Crystal & Symmetry & System & Theory & Remark & Result \\
\hline
Y$_{2}$Zr$_{9}$SiIr$_{6}$ & Pmc2$_{1}$ & - & ML-r2SCAN & - & intrinsic resistivity at 300 K 144 μΩ-cm \\
Ca$_{3}$Ga$_{3}$PaSi$_{2}$Te$_{14}$ & P321 & - & ML-G0W0 with spin-orbit coupling & - & estimated band gap 1.7 eV \\
C$_{22}$H$_{10}$Br$_{2}$F$_{4}$ & P$\bar{1}$ & - & ML-r2SCAN+rVV10 & - & effective mass of electrons 5 mₑ \\
RbVO(P$_{2}$O$_{7}$) & P2$_{1}$/c & Ga at the vanadium position & ML-HSE06 & further charges may be stable & (+/0) charge transition level above the VBM 1.1 eV \\